SrTaAl4As3O17 (space group P2/m) by ML-r²SCAN → estimated band gap 3.61 eV
CaMn$_2$Ga$_5$ (space group Immm, orthorhombic) by ML-r²SCAN → estimated band gap 0.00 eV
Nd10Mg4Cu4Sn2Rh3 (space group P-3m1) by ML-r²SCAN (remark: 4f levels left out) → estimated band gap 0.00 eV
CuBe$_2$AlTe$_4$ (space group I$\bar{4}$, tetragonal) by ML-r²SCAN+rVV10 → estimated band gap 1.73 eV